# Neural-network predictions for known or invented materials (not calculations)

[ML-r²SCAN+rVV10 with HSE06 band edges] tetragonal Pd4Se(100)/hexagonal AlN(11-20) (remark: this method failed a lab check): n-type barrier height = 3.4 eV
[ML-DFT (r2SCAN)] ScGa2Al20 (Fd-3m): bulk modulus B0 = 87 GPa
[ML-DFT (r2SCAN)] ThCo4Ge8IrRh10 (Cccm): plasma energy ħω_p = 2.3 eV
[ML-hybrid DFT (HSE06)] Li6Ca3Ta2O11 (Pmma): electronic part of the relative permittivity (εel) = 3.3
[ML-r²SCAN+rVV10 with HSE06 band edges] rhombohedral PtCoO2(0001)/cubic C(100) (remark: this method failed a lab check): n-type barrier height = 4.3 eV
[ML-DD-r²SCANH with spin-orbit coupling] Cd2Zn2SSe3 (C2): estimated electronic band gap = 2.3 eV
[ML-DFT (r2SCAN)] La5Ti8Ga2Ir5 (P4/mmm), (112) face: vacuum work function = 3.2 eV
[ML-DFT (r2SCAN)] largely disordered RhZr gate on a-HfO2, interfacial oxygen 7 nm⁻² (remark: a learned potential made the glass; this method failed a lab check): effective metal work function = 3.9 eV
[ML-r²SCAN+rVV10] Mg2Cd2Te3S (P42/mmc): estimated electronic band gap = 1.7 eV
[ML-HSE06 + SOC] interface of AlGaAs (50% Al) with In0.375Ga0.625As0.4375P0.5625, coherently strained to (001)-oriented GaAs (remark: this method failed a lab check): valence-band edge of the first layer above that of the second layer = -0.1 eV
[ML-r²SCAN+rVV10] MnZrSe4 (C2/m), (100) surface: surface formation energy = 0.2 J/m²
[ML-DFT (r2SCAN)] Sc3Ge (Pnma), (110) face: vacuum work function = 3.4 eV
[ML-DFT (r2SCAN)] calcium tungstate (P2_1/c), at T = 300 K: isotope-pure lattice thermal conductivity (LTC) = 2.4 W m-1 K-1
[an ML model of the study of a defect (r²SCAN, against HSE06's band edges)] GeSiO4 (P3_121), magnesium-for-germanium substitution (remark: further charges may be stable): defect formation energy for a midgap Fermi level, minimized over the allowed atomic chemical potentials = 3.0 eV
[ML-DFT (r2SCAN)] NbMoRh6 (P-6m2), (0001) surface: surface formation energy = 2.4 J/m²
[ML-DD-RSH-CAM with spin-orbit coupling] MgGa2ZrN4 (P3m1): estimated electronic band gap = 3.0 eV
[ML-HSE06 + SOC] interface of InGaAs (12.5% In) with AlAsP (75% P), coherently strained to (001)-oriented AlP0.625Sb0.375 (remark: this method failed a lab check): valence-band edge of the first layer above that of the second layer = 0.7 eV
[ML-r²SCAN+rVV10] Ti34N41 (Amm2), (140) face: surface formation energy = 1.9 J/m²
[ML-DFT (r2SCAN)] H dissolved in Co (hcp) at 900 K: free energy change per solute atom on segregation from the bulk to grain boundaries = -0.2 eV
[ML-r²SCAN+rVV10] CaAl4SnSi4O16 (P-3): hole effective mass = 9 m0
[ML-r²SCAN+rVV10] NiAl(110)/1L MoS2 contact: unrelaxed work of adhesion = 0.8 J/m²
[ML-r²SCAN+rVV10] bilayer of ZrTe2 (remark: this method failed a lab check): interlayer separation energy = 0.32 J/m²
[ML-DFT (r2SCAN)] Ni2Hf2ZrC3O2 (I4/mmm): shear modulus G = 124 GPa
[ML-r²SCAN+rVV10 with HSE06 band edges] hexagonal YB2(10-11)/cubic SrO(100), coincidence cell 2 (remark: this method failed a lab check): n-type barrier height = 1.1 eV